Estimated by a model fitted to DFT

Calculations on an YAg(100) [Pm-3m]/ZrO2(100) [P42/nmc] junction with ML-r²SCAN+rVV10 (remark: this method failed a lab check: work of separation) yield an interface separation energy of 2.47 J m⁻².
With ML-r²SCAN+rVV10, we obtain for a TaIr3(110) [Pm-3m]/TaP(103) [I41md] junction an interface separation energy of 4.31 J m⁻².
With ML-r²SCAN+rVV10, we obtain for Fm-3m Rh(100) on Pnma Ni2Si(001) an interface separation energy of 4.83 J m⁻².
Calculations on a PrB6(111) [Pm-3m]/Zr3O(0001) [R-3c] junction with ML-r²SCAN+rVV10 yield an interface separation energy of 3.75 J m⁻².
Calculations on a Zr2Ni(211) [I4/mcm]/MgAg(100) [Pm-3m] junction with ML-r²SCAN+rVV10 yield an interface separation energy of 2.57 J m⁻².
Calculations on a V(111) [Im-3m]/Cu(111) [Fm-3m] junction with ML-r²SCAN+rVV10 yield an interface separation energy of 3.39 J m⁻².
With ML-r²SCAN+rVV10, we obtain for an YCu5(10-10) [P6/mmm]/V2MoO8(010) [Cmm2] junction (remark: this method failed a lab check: work of separation) an interface separation energy of 3.75 J m⁻².
Calculations on a ZrRu(110) [Pm-3m]/Hf2S(0001) [P63/mmc] junction with ML-r²SCAN+rVV10 yield an interface separation energy of 4 J m⁻².
With ML-r²SCAN+rVV10, we obtain for a TiRu(110) [Pm-3m]/Ti2AlC(0001) [P63/mmc] junction an interface separation energy of 4.69 J m⁻².
With ML-r²SCAN+rVV10, we obtain for a Nb3Au(100) [Pm-3n]/Ru(0001) [P63/mmc] junction an interface separation energy of 4.8 J m⁻².
With ML-r²SCAN+rVV10, we obtain for C2/m Nb6C5(110) on R3m Sb2TeSe2(0001) (remark: this method failed a lab check: work of separation) an interface separation energy of 1.69 J m⁻².
Calculations on La(001) on Pd2Si(10−11) (Fe2P structure) with ML-r²SCAN+rVV10 (remark: this method has passed no lab check, and failed one on pairs that react) yield a work of interfacial separation per unit area of 3.03 J m⁻².